Machine-learning estimates, not calculations

At the ML-estimated HSE06 level, interstitial vanadium neighboring gallium-site molybdenum in zinc-blende GaAs (F-43m) (remark: shallow levels aren't counted) shows a transition level above valence band (0/-1) of 1.32 eV.
According to ML-predicted HSE06, a complex of Sr substituting for Hf and the Sb-on-Hf substitution at nearest-neighbour separation in HfZrO4 (Pc) (an ordered alloy) (remark: shallow levels aren't counted) has a thermodynamic charge transition level (-1/-3) from the valence band of 4.22 eV.